Output of a DFT surrogate for real and hypothetical materials (not calculations).

We ran ML-r2SCAN+rVV10 on amorphous Nb6Te45P49 (remark: a learned potential made the glass) and found that its Young modulus is 24.5 GPa.
When Baᵢ diffusion in triclinic Ba₁₆Po₇Te₇O₂ (P-1, triclinic) (ion charge: 2, path: the easiest) is calculated with ML-r2SCAN+rVV10 on a learned potential's paths, the migration energy is 0.92 eV.
When ZrO₂-Nb₂O₅-HfO₂ glass (molar ratio 60.1:15.6:24.3) is calculated with ML-r2SCAN+rVV10 (remark: a learned potential made the glass), the Young modulus is 124 GPa.
When the (20-1) surface of Ce3Te2Se2 (C2/m) is calculated with ML-DFT-r2SCAN, the workfunction is 3.90 eV.